## Nb3In on Ge(111)
ML-r2SCAN with HSE06 band edges results
remark: this method failed a lab check
electron barrier height: 0.50 eV

## ZrRu/AlN (000-1)
ML-r2SCAN with HSE06 band edges results
remark: this method failed a lab check
electron barrier height: 2.44 eV

## LaIr5 on CdZnTe2(001)
ML-r2SCAN with HSE06 band edges results
remark: this method failed a lab check
electron barrier height: 0.42 eV

## ZrGa2/InAs (001)
ML-r2SCAN with HSE06 band edges results
remark: this method failed a lab check
electron barrier height: -0.45 eV

## C49-TiSi2/AlGaN2 (0001)
ML-r2SCAN with HSE06 band edges results
remark: this method failed a lab check
electron barrier height: 1.27 eV

## Ta3B4/diamond (001)
ML-r2SCAN with HSE06 band edges results
remark: this method failed a lab check
electron barrier height: 4.36 eV

## VIr3/AlN (000-1)
ML-r2SCAN with HSE06 band edges results
remark: this method failed a lab check
electron barrier height: 2.50 eV

## V2AlC/Si (111), with Mo segregation
ML-r2SCAN with HSE06 band edges results
remark: this method failed a lab check
electron barrier height: 0.44 eV

## ScPt3/InAs (001)
ML-r2SCAN with HSE06 band edges results
remark: this method failed a lab check
electron barrier height: -0.38 eV

## MoP/4H-SiC (000-1)
ML-r2SCAN with HSE06 band edges results
remark: this method failed a lab check
electron barrier height: 0.93 eV

## V5Si3/AlN (0001)
ML-r2SCAN with HSE06 band edges results
remark: this method failed a lab check
electron barrier height: 2.40 eV

## TiGa3 on In2AsP(001)
ML-r2SCAN with HSE06 band edges results
remark: this method failed a lab check
electron barrier height: -0.06 eV

## TaPt3 on AlGaN2(0001)
ML-r2SCAN with HSE06 band edges results
remark: this method failed a lab check
electron barrier height: 1.71 eV

## W/diamond (110)
ML-r2SCAN with HSE06 band edges results
remark: this method failed a lab check
electron barrier height: 4.35 eV

## TiRe/ZnO (10-10)
ML-r2SCAN with HSE06 band edges results
remark: this method failed a lab check
electron barrier height: -0.22 eV

## TaN/GaN (000-1)
ML-r2SCAN with HSE06 band edges results
remark: this method failed a lab check
electron barrier height: 0.81 eV

## Pt3Sn/diamond (001)
ML-r2SCAN with HSE06 band edges results
remark: this method failed a lab check
electron barrier height: 4.48 eV

## Pd5In3 on Si(111)
ML-r2SCAN with HSE06 band edges results
remark: this method failed a lab check
electron barrier height: 0.65 eV

## VRh3/CdTe (001)
ML-r2SCAN with HSE06 band edges results
remark: this method failed a lab check
electron barrier height: 0.60 eV

## YCu5/Si (111)
ML-r2SCAN with HSE06 band edges results
remark: this method failed a lab check
electron barrier height: 0.35 eV

## V3Pt/α-Ga2O3 (0001)
ML-r2SCAN with HSE06 band edges results
remark: this method failed a lab check
electron barrier height: 0.35 eV

## Y2C/AlN (000-1)
ML-r2SCAN with HSE06 band edges results
remark: this method failed a lab check
electron barrier height: 1.82 eV

## Tb/ZnO (000-1)
ML-r2SCAN with HSE06 band edges results
remark: this method failed a lab check; 4f levels left out
electron barrier height: -0.10 eV

## V2AlC/CdSe (000-1)
ML-r2SCAN with HSE06 band edges results
remark: this method failed a lab check
electron barrier height: -0.01 eV

## YRh2/BAs (001)
ML-r2SCAN with HSE06 band edges results
remark: this method failed a lab check
electron barrier height: 1.19 eV

## La5Si3/In2AsP (110)
ML-r2SCAN with HSE06 band edges results
remark: this method failed a lab check
electron barrier height: -0.13 eV

## AuGa2 on GaN(10-10)
ML-r2SCAN with HSE06 band edges results
remark: this method failed a lab check
electron barrier height: 1.01 eV

## MnB on Si(110)
ML-r2SCAN with HSE06 band edges results
remark: this method failed a lab check
electron barrier height: 0.46 eV

## NbRh/AlSb (001)
ML-r2SCAN with HSE06 band edges results
remark: this method failed a lab check
electron barrier height: 1.00 eV

## Nb3Rh on SiGe(001)
ML-r2SCAN with HSE06 band edges results
remark: this method failed a lab check
electron barrier height: 0.58 eV

## VSn2/O-terminated diamond (001)
ML-r2SCAN with HSE06 band edges results
remark: this method failed a lab check
electron barrier height: 3.29 eV

## TiAl2/Ga2AsSb (001)
ML-r2SCAN with HSE06 band edges results
remark: this method failed a lab check
electron barrier height: 0.02 eV